crystal; space group; method; remark; result
Tl4BaLa15W4O32; C2; ML-r2SCAN+U; -; shear modulus 36 GPa
ZnO/AlGaN (37.5% Al) grown on AlN(0001); -; ML-HSE06 + SOC; this method failed a lab check; electron barrier from the first layer into the second 0.9 eV
amorphous silicon tantalum oxynitride (Si0.7Ta0.3O0.86N0.86); -; ML-r2SCAN+rVV10; a learned potential made the glass; Young's modulus 141 GPa
amorphous Te0.45Ge0.22Se0.2As0.13; -; an ML model of a learned potential; -; density 4.9 g/cm³